ML estimates for known or invented materials (not calculations).

Task: estimate the ML-r2SCAN+rVV10 result for PbBrF [P4/nmm].
Answer: predicted band gap 3.27 eV

Q: What does ML-r2SCAN+rVV10 with HSE06 band edges give for the CoSi₂ (110)–monolayer ZrNCl interface (remark: this method failed a lab check)?
A: The electron barrier is 0.34 eV.

Task: estimate the ML model of a dielectric-dependent hybrid+SOC result for the interface of Na₀.₅K₀.₅TaO₃ with LaLu₀.₂₅Al₀.₇₅O₃ (substrate: AgTaO₃(001)) (remark: this method failed a lab check).
Answer: electron barrier from the first layer into the second 2.49 eV

Q: What does ML-r2SCAN meta-GGA give for orthorhombic YSmCuS₃ [Cmcm, no. 63] (remark: without LO-TO splitting)?
A: The highest zone-center phonon is 303 cm⁻¹.

Task: estimate the ML-r2SCAN with hybrid band edges result for Si₀.₇Cu₀.₃O₁.₇ deposited on 4H-SiC (remark: a learned potential made the glass; this method failed a lab check).
Answer: electron barrier 1.67 eV

Task: estimate the ML-r2SCAN meta-GGA result for monoclinic ZnB₂O₄(110) [C2/c, no. 15].
Answer: surface energy 0.60 J/m²

Q: What does ML-r2SCAN meta-GGA give for triclinic Ti₂GeO₂ [P1, no. 1]?
A: The shear modulus is 62 GPa.

Task: estimate the ML-r2SCAN+rVV10 result for the Ni (111)/B-terminated ReB₂ (0001) interface (remark: this method failed a lab check).
Answer: work of separation 3.79 J/m²

Task: estimate the ML-r2SCAN+rVV10 with HSE06 band edges result for cubic LiBr (100) deposited on trigonal AgScSe₂ (10-12), fit 2.
Answer: valence offset (film less substrate) -2.43 eV

Task: estimate the ML-r2SCAN meta-GGA result for tetragonal Ag₃TiP₄ [I-42m, no. 121].
Answer: plasma frequency 2.80 eV

Task: estimate the ML-r2SCAN meta-GGA result for tetragonal V₄ReAl₃ [I4/mcm, no. 140].
Answer: shear modulus 94 GPa

Task: estimate the ML-r2SCAN+rVV10 on a learned potential's paths result for Cd interstitial migration in monoclinic Zn₂CdS₃ [Cc, no. 9] (ion charge: 2, path: the easiest).
Answer: migration barrier 0.51 eV

Task: estimate the ML-r2SCAN meta-GGA result for tetragonal Pd₈GaSn₂ [P4/mmm, no. 123].
Answer: plasma frequency 4.42 eV

Task: estimate the ML-r2SCAN meta-GGA result for triclinic Ag₁₈RhCl₆Se₅O₁₈ [P1, no. 1].
Answer: predicted band gap 0.44 eV

Task: estimate the ML-HSE06+SOC result for the interface of GaSb₀.₈₁₂₅As₀.₁₈₇₅ with GaSb₀.₈₇₅As₀.₁₂₅ (substrate: InP(001)) (remark: this method failed a lab check).
Answer: electron barrier from the first layer into the second 0.08 eV

Q: What does ML-r2SCAN+U on a learned potential's paths give for Fe migration by the vacancy mechanism in RaAcFe2O5 [P4/mmm] (charge: 2, path: the easiest)?
A: The migration barrier is 1.95 eV.

Q: What does ML-r2SCAN+rVV10 give for melt-quenched amorphous Ta₂O₅-ZrO₂ (34.7 mol% ZrO₂, balance Ta₂O₅) (remark: a learned potential made the glass)?
A: The Young's modulus is 98 GPa.

Task: estimate the ML-HSE06 hybrid DFT result for orthorhombic CuGe₂IF₅ [Pmma, no. 51].
Answer: predicted band gap 1.86 eV

Task: estimate the ML-r2SCAN meta-GGA result for amorphous In64Mo27Sn9 oxide (remark: a learned potential made the glass).
Answer: static dielectric constant 16.4

Task: estimate the ML-r2SCAN+rVV10 result for bilayer ZrTeS (remark: this method failed a lab check).
Answer: work of separation 0.283 J/m²

Task: estimate the ML-r2SCAN with HSE06 band edges result for the GaN (000-1)/Nb₃Ge interface (remark: this method failed a lab check).
Answer: electron barrier 0.82 eV

Q: What does ML-r2SCAN meta-GGA give for orthorhombic Y₇Ti₅Co₂Tc₄Au₃ [Amm2, no. 38]?
A: The formation energy is -0.39 eV per atom.

Q: What does ML-r2SCAN meta-GGA give for the Ir_Sb–Sb_Ir double antisite in trigonal Ir₃Sb₂ [P-3m1, no. 164] (charge: 0)?
A: The energy to exchange two nearby atoms is 2.80 eV.

Task: estimate the ML-r2SCAN meta-GGA result for monoclinic Nb₁₅O₃₇ [C2, no. 5].
Answer: phonon-limited resistivity at 300 K 133 μΩ cm